Machine-learning estimates, not calculations

[ML-estimated DFT-HSE06] sapphire (Al₂O₃), hafnium–nickel defect pair (Hf_Al–Niᵢ) (remark: shallow levels aren't counted): (−2/−1) thermodynamic transition level below the conduction band edge = 0.3 eV
[estimated DFT-HSE06] monoclinic ZrO2 (space group P21/c), Zn on Zr's site next to a vacancy of Zr (remark: shallow levels aren't counted): (−6/−4) thermodynamic transition level below the conduction band edge = 2.66 eV